Sc2ZrIn in P4/mmm by ML-r2SCAN -> shear modulus 43.3 GPa
Mg6SnO8 in Fm-3m by ML-r2SCAN -> shear modulus 99 GPa
CaYTh4Ge6 in P-43m by ML-r2SCAN -> shear modulus 33.1 GPa
Dy2TlInI3Br3F2 in R-3m by ML-r2SCAN+rVV10 -> shear modulus 7.5 GPa
Hf5Ge3Hg in P-42m by ML-PBEsol -> shear modulus 68 GPa
Y3Ir2PdZn3 in P-62m by ML-r2SCAN -> shear modulus 36.1 GPa
Cu4Pd3 in Immm by ML-r2SCAN -> shear modulus 53 GPa
C24H16O4 in C2 by ML-r2SCAN -> shear modulus 5.5 GPa
Co6Cu2AgGe3 in I4/mmm by ML-r2SCAN -> shear modulus 66 GPa
GdRu4P4Sb2 in P-31m by ML-r2SCAN -> shear modulus 79 GPa
MgTi35 in P-6m2 by ML-r2SCAN -> shear modulus 51 GPa
Sr2RhGa6 in P-3m1 by ML-r2SCAN -> shear modulus 30.8 GPa
BaZrN2 in I4_1/amd by ML-r2SCAN+rVV10 -> shear modulus 50 GPa
W3Nb in Cm by ML-r2SCAN -> shear modulus 126 GPa
VIn7Al8Sb16 in I-42m by ML-r2SCAN+rVV10 -> shear modulus 24.8 GPa
zinc cyanamide (ZnCN2) in I-42d by ML-r2SCAN+rVV10 -> shear modulus 18.9 GPa
AlHf5S8 in C2/m by ML-r2SCAN -> shear modulus 41.1 GPa
V8O in I4/mmm by ML-r2SCAN -> shear modulus 73 GPa
Sr2Pd6SnP in R-3m by ML-PBEsol -> shear modulus 25.4 GPa
Fe6PdZnAg8 in P4/mmm by ML-r2SCAN -> shear modulus 37.8 GPa
AgGaGe2O6 in C2/c by ML-r2SCAN+U -> shear modulus 24.8 GPa
Ra2AuP in Fm-3m by ML-r2SCAN -> shear modulus 21.4 GPa
La2Ni4ZnSi3 in P-4m2 by ML-r2SCAN -> shear modulus 45.6 GPa
V(PZn4)(ZnH) in P-1 by ML-r2SCAN+U -> shear modulus 43.4 GPa
In2Ga2Pd3Au in R3 by ML-r2SCAN -> shear modulus 38.8 GPa
Y2Mg13Al16Cu5Ge4 in Cmce by ML-r2SCAN -> shear modulus 51 GPa
LaLu2P6N13 in C2/c by ML-r2SCAN -> shear modulus 97 GPa
Sr3Pd2Ga3 in Cmcm by ML-r2SCAN -> shear modulus 17.9 GPa
LaLuO3 in Cm by ML-r2SCAN -> shear modulus 56 GPa
KAgSrCl4 in P2_1/m by ML-r2SCAN+rVV10 -> shear modulus 8.4 GPa
Y4SbAsSe2 in P2/m by ML-r2SCAN+rVV10 -> shear modulus 48.7 GPa
CsMn4Si3 in P4/mmm by ML-r2SCAN+rVV10 -> shear modulus 27.8 GPa